Approximate values from a learned model for possibly hypothetical materials

monoclinic EuY₃(BO₃)₄ [C2/c, no. 15] by ML-r²SCAN => estimated VBM–CBM gap 0.47 eV
trigonal Y₂Cr₂CuRh₃ [P3̄, no. 147] by ML-r²SCAN => plasma energy 2.26 eV
tetragonal CaMg₃SiN₄ [I4₁/a, no. 88], Li-on-Mg substitution (Li_{Mg}) by ML-HSE06 (remark: further charges may be stable) => ε(0/−) − Ev 0.57 eV
B₀.₃₅Ba₀.₃₃Si₀.₃₂O₀.₅₃N₀.₆₄ glass by ML-r²SCAN with HSE06's shift (remark: a learned potential made the glass; this method failed a lab check) => estimated optical band gap Eg from the Tauc plot 4.10 eV
tetragonal Ti₇Bi₂ [I4̄2m, no. 121] by ML-r²SCAN => ρ(300 K) 261 μΩ·cm
rhombohedral Na₃NiMn₃Po₈ [R3̄m, no. 166] by ML-HSE06 => estimated VBM–CBM gap 0.00 eV
bilayer SiSb₂Te₄ by ML-r²SCAN+rVV10 (remark: this method failed a lab check) => ideal work of separation 0.329 J m⁻²
LaAlO3 [R-3c], Zr on La's site by ML-HSE06 (remark: further charges may be stable) => ε(+/0) − Ev 4.53 eV
Ge₀.₈₈Ti₀.₁₂O₂ glass by ML-HSE06 (remark: a learned potential made the glass) => estimated band gap Eg including band-tail states 4.86 eV
monoclinic Y₁₂Sc₁₅Ga₃Pd₇ [C2/m, no. 12] by ML-r²SCAN => estimated VBM–CBM gap 0.00 eV
La(001) on LaOCl(001) (matlockite structure) by ML-r²SCAN+rVV10 (remark: this method failed a lab check) => work of separation W_sep 0.67 J m⁻²
orthorhombic Sr₅Sn₂P₆ [Pbam, no. 55] by ML-r²SCAN and r²SCAN+rVV10 => static relative permittivity 15.5
hexagonal Pd₆SnSi₂(112̄1) [P6̄, no. 174] by ML-r²SCAN => vacuum work function 4.77 eV
rhombohedral K₂BiSi₃O₉ [R3, no. 146] by ML-HSE06 => estimated VBM–CBM gap 1.68 eV
monoclinic LaNbO₄ [P2/c, no. 13], vacancy on the La sublattice (V_{La}), optimal growth conditions for forming the defect by ML-r²SCAN with HSE06 band edges (remark: further charges may be stable) => defect formation energy with EF halfway between the VBM and CBM 2.47 eV
Rb2NaCoH6 [P-3m1] by ML-r²SCAN => electron band mass 1.00 mₑ
amorphous SiO₂/HfO₂ with a dipole layer of Ge oxide (10.9×10¹⁴ cations/cm²) by ML-r²SCAN (remark: a learned potential made the glass; this method failed a lab check; the HfO2 is largely crystalline) => ΔVt -0.060 V
film of cubic TiN(100) on rhombohedral CaCN₂(011̄2) by ML-r²SCAN+rVV10 with HSE06 band edges (remark: this method failed a lab check) => Ec − EF at the interface 1.61 eV
interface between crystalline Hf₃Ti and a-ZrO₂, interfacial oxygen 7 nm⁻² by ML-r²SCAN (remark: a learned potential made the glass; this method failed a lab check) => effective workfunction Φ_eff 3.50 eV
Ti7Cd2MoN7 [Pm-3m] by ML-r²SCAN => plasma energy 3.67 eV
amorphous Ta0.9Sr0.1O1.71N0.43 on 4H-SiC by ML-r²SCAN with hybrid band edges (remark: a learned potential made the glass; this method failed a lab check) => conduction band offset (Ta₀.₉Sr₀.₁O₁.₇₁N₀.₄₃ relative to 4H-SiC) -0.09 eV
tetragonal Cr₃Ni₃Pd [P4/mmm, no. 123] by ML-PBEsol + SOC => ρ(300 K) 40.0 μΩ·cm
tetragonal SrNi₂Zn₂(411) [I4/mmm, no. 139] by ML-RPBE => ΔE_Cl (RPBE) -1.99 eV
TeO₂-MgO-Ta₂O₅-TiO₂ glass (32.6 mol% MgO, 12.4 mol% Ta₂O₅ and 9 mol% TiO₂, balance TeO₂) by ML-HSE06 (remark: a learned potential made the glass) => estimated band gap Eg including band-tail states 3.92 eV
Fm-3m ScS(100) on Fm-3m LaP(100) by ML-r²SCAN+rVV10 with HSE06 band edges (remark: this method failed a lab check) => Ec − EF at the interface -0.51 eV
AgMg(110) on Si2N2O(010) (sinoite structure) by ML-r²SCAN+rVV10 (remark: this method failed a lab check) => work of separation W_sep 1.97 J m⁻²
tetragonal MgSiSb₂(100) [I4̄2d, no. 122] by an ML model of the study of adsorption in HSE06+D4 (starting from r²SCAN's structures) => HSE06-D4 adsorption energy of CO -0.65 eV
tetragonal Sr₄GeS₅(110) [I4, no. 79], from the bulk band edges by ML-r²SCAN+rVV10 => IP 4.78 eV
monoclinic KAgPb₂Cl₁₀ [C2/c, no. 15] by ML-r²SCAN => ε∞ (r2SCAN) 4.34
film of hexagonal Nb₃Te₄(101̄0) on cubic CdTe(110) by ML-r²SCAN+rVV10 (remark: this method failed a lab check) => work of separation W_sep 0.67 J m⁻²
film of tetragonal MoO₂(100) on cubic ZnSe(110) by ML-r²SCAN+rVV10 with HSE06 band edges (remark: this method failed a lab check) => Ec − EF at the interface 1.79 eV
junction between In₀.₅Ga₀.₅As and MgS₀.₇₅Te₀.₂₅ grown on InP(001) by ML-HSE06 + SOC (remark: this method failed a lab check) => conduction band offset (MgS₀.₇₅Te₀.₂₅ relative to In₀.₅Ga₀.₅As) 1.16 eV